compound	space group	method	predicted band-gap energy [eV]
TiMnBa2O6	No. 166	ML-HSE06	3.40
Zr4Ti2Te9	P-1	ML-HSE06	0.00